Approximate values: calculated results with some random noise added.

At the approximate HSE06 level, the metastable trap level E<sub>t</sub> − E<sub>v</sub> (3-/4-) for a Ge dopant on a Si site next to a missing Si atom in α-quartz silicon(IV) oxide (remark: Ge_Si–v_Si(-4) has rearranged away from the named sites; Ge_Si–v_Si(-4) may not be converged; Ge_Si–v_Si can rearrange into a lower defect) is about 5.7 eV.
Result for carbon substituted for arsenic at the interface of Al<sub>0.5</sub>Ga<sub>0.5</sub>As grown on GaAs(001) (1.56·10¹⁴ at./cm²), approximate HSE06 level, impurity energy difference (Al<sub>0.5</sub>Ga<sub>0.5</sub>As bulk minus GaAs bulk): about -0.18 eV.
Approximate r2SCAN puts the trap level E<sub>t</sub> − E<sub>v</sub> (+/0) for a C dopant on a Si site next to a P dopant on a Ge site in zinc-blende SiGe (ordered alloy phase) (remark: C_Si–P_Ge(+1) can rearrange into a lower defect; C_Si–P_Ge(0) can rearrange into a lower defect) at about 0.1 eV.
Result for a Cu dopant on a Ga site next to a Te dopant on an As site in GaAs (gallium monoarsenide), approximate HSE06 level, binding energy (neutral defects, positive means attraction): about 2.13 eV.
With approximate r2SCAN+rVV10 with HSE06 band edges, the n-SBH for a film of cubic LaRh<sub>2</sub>(100) on tetragonal LaCuOS(001) (remark: this method failed a lab check: a barrier's change between two metals on one substrate) is about 1.66 eV.
As for a N dopant on an O site next to a missing O atom in hexagonal lanthanum sesquioxide (P-3m1) (remark: a level of N_O–v_O may be missing), the trap level E<sub>t</sub> − E<sub>v</sub> (2+/+) with approximate r2SCAN comes out at about 1.5 eV.
For reference, the approximate r2SCAN+rVV10 with HSE06 band edges E<sub>c</sub>(film) - E<sub>c</sub>(substrate) for I222 Ag2BaSnS4(001) on P63mc CdS(11-20) is about 0.70 eV.
[approximate r2SCAN+rVV10 with HSE06 band edges] The n-SBH for a film of orthorhombic TiGe<sub>2</sub>(010) on orthorhombic GeS(100) (remark: this method failed a lab check: a barrier's change between two metals on one substrate) is 0.07 eV.
In this work, the metastable trap depth E<sub>c</sub> − E<sub>t</sub> (0/-) for an Al dopant on a Si site next to a F dopant on an O site in zircon-type hafnium(IV) silicate at the approximate HSE06 level is 0.3 eV.
The approximate HSE06 number for the dopant segregation energy (interface minus Ge bulk) of Mg substituting for Ge or Si at the Ge/Si(001) heterointerface (1.69·10¹⁴ at./cm²) is about 0.0 eV.
According to approximate HSE06, the E<sub>seg</sub> (relative to bulk Si<sub>0.75</sub>Ge<sub>0.25</sub>) for the Si/Si<sub>0.75</sub>Ge<sub>0.25</sub>(001) heterostructure with Bi replacing an interfacial Ge or Si atom (1.66·10¹⁴ at./cm²) (remark: the alloy is an ordered stand-in) equals -0.04 eV.
The approximate r2SCAN prediction for the unrelaxed W<sub>sep</sub> of PdZr on amorphous SiO2 (remark: a learned potential made the glass) is 1.95 J m-2.
As for substitutional As next to F at an interstitial site in Ge (germanium), the binding energy (As<sub>Ge</sub><sup>+</sup> + F<sub>i</sub><sup>-</sup> → (As<sub>Ge</sub>-F<sub>i</sub>)<sup>0</sup>, positive means attraction) with approximate r2SCAN comes out at about 0.20 eV.
The entry for B on C's site next to Ge on Si's site in 4H-SiC (P63mc) records the approximate r2SCAN lowest energy found relative to the nearest-neighbour configuration for defects 3.61 Å apart in charge state -1 as 0.2 eV.
In the approximate r2SCAN+rVV10 with HSE06 band edges description of a film of cubic V<sub>3</sub>Sn(111) on rhombohedral InSe(0001) (remark: this method failed a lab check: a barrier's change between two metals on one substrate), the n-SBH is 0.37 eV.
Question: For H migration by the interstitial mechanism in InGaAs2 (P-4m2, ordered zinc-blende, charge +1), what is the activation barrier for migration along the (0 0 1) plane (upper bound) in approximate r2SCAN? Answer: about 0.62 eV.
